Estimates, from a fitted model

ML-estimated bulk modulus [GPa]:
ScSbO3 59
cobalt(II) telluride 80
RbMg2P3O10 62
Si4Pt2O 170
Er0.25Pr0.75Br3 29
tantalum monosulfide 190
MnCoRh 170
manganese(II) phosphide 100
Sc2Er 51
Sb5Re2O12 44
Fe0.8Nb0.2As 130
monoclinic LiAg3V2O6 [C2/m] 100
LiAgSi 73
Fe4Sb2O11 210
Dy3BrO4 100
HoCI 38
YSr3H9 45
Cu2K2O12W3 67
Nb3LaCa3O12 130
Zr2YPO8 180
Cu17Y2 120
Nb2V8Sn3Mo2 170
CaBaO2 90
Ni4Fe7.48Sn4.52 130
Ca0.5Ti0.5 38
BiTbO3 90
Cd4Tm2Ge2Se8S3 44
hexagonal Ir0.78Re0.22 [P6_3/mmc] 360
Nb2YN 160
Si0.1B1.9Pd5 200
Ta2OZr 210
RbTe2O6 110